Output of a DFT surrogate for materials that may not exist (not calculations)

* amorphous Sb25S75: ML-HSE06 (remark: a learned potential made the glass) estimated gap without tail states 1.96 eV
* a-Al–La–Ti–Mg–O (25.9 at.% Al, 8 at.% La, 3.2 at.% Ti, 2.8 at.% Mg and 60.1 at.% O): ML-HSE06 (remark: a learned potential made the glass) estimated E_g including tail states 4.83 eV
* amorphous Mg60Ta25Si15 oxide: ML-r²SCAN (remark: a learned potential made the glass) estimated E_g including tail states 4.02 eV
* a-Al–Mg–Si–O (23.1 at.% Al, 10.1 at.% Mg, 7.3 at.% Si and 59.4 at.% O): ML-HSE06 (remark: a learned potential made the glass) estimated E_g including tail states 5.15 eV